Q: What does ML-DFT (r2SCAN) give for BaZr2As (space group Pnma)?
A: The ρλ product along the least favorable axis is 83 ×10⁻¹⁶ Ω m².

Task: estimate the ML-DFT (r2SCAN) result for Lu16MnIn8Ru7C8 (space group Pnma).
Answer: ρλ product along the least favorable axis 91 ×10⁻¹⁶ Ω m²

Q: What does ML-DFT (r2SCAN) give for Zn8Co3NiGeAu3 (space group I4/mmm)?
A: The ρλ product along the least favorable axis is 23.6 ×10⁻¹⁶ Ω m².

Task: estimate the ML-DFT (r2SCAN) result for Ni15In (space group P-6m2).
Answer: ρλ product along the least favorable axis 9.7 ×10⁻¹⁶ Ω m²

Task: estimate the ML-DFT (r2SCAN) result for Pt3Tl2Se2 (space group R-3m).
Answer: ρλ product along the least favorable axis 29.8 ×10⁻¹⁶ Ω m²

Task: estimate the ML-DFT (r2SCAN) result for Ca2Y3In9Ni9 (space group Cmmm).
Answer: ρλ product along the least favorable axis 31.4 ×10⁻¹⁶ Ω m²

Task: estimate the ML-DFT (r2SCAN) result for Ti3VO4 (space group Pmmm).
Answer: ρλ product along the least favorable axis 32.3 ×10⁻¹⁶ Ω m²

Q: What does ML-DFT (r2SCAN) give for MnFe3Ni32Ge8 (space group P1)?
A: The ρλ product along the least favorable axis is 29.2 ×10⁻¹⁶ Ω m².

Task: estimate the ML-DFT (r2SCAN) result for CaCu (space group Pnma).
Answer: ρλ product along the least favorable axis 21.9 ×10⁻¹⁶ Ω m²

Task: estimate the ML-DFT (r2SCAN) result for SrZnAl (space group C2/m).
Answer: ρλ product along the least favorable axis 26.5 ×10⁻¹⁶ Ω m²

Q: What does ML-DFT (r2SCAN) give for La2NiAs (space group Amm2)?
A: The ρλ product along the least favorable axis is 42.5 ×10⁻¹⁶ Ω m².

Q: What does ML-DFT (r2SCAN) give for MgIn6Bi (space group C2/m)?
A: The ρλ product along the least favorable axis is 15.3 ×10⁻¹⁶ Ω m².

Task: estimate the ML-DFT (r2SCAN) result for Y3Ir2Ge4 (space group C2/m).
Answer: ρλ product along the least favorable axis 37.5 ×10⁻¹⁶ Ω m²

Q: What does ML-DFT (r2SCAN) give for YMgAgZn (space group Amm2)?
A: The ρλ product along the least favorable axis is 18.6 ×10⁻¹⁶ Ω m².

Task: estimate the ML-DFT (r2SCAN) result for Ti3V6ZnIr2 (space group Pnma).
Answer: ρλ product along the least favorable axis 29.5 ×10⁻¹⁶ Ω m²

Task: estimate the ML-DFT (r2SCAN) result for Mo3ZrPt (space group C2/m).
Answer: ρλ product along the least favorable axis 19.6 ×10⁻¹⁶ Ω m²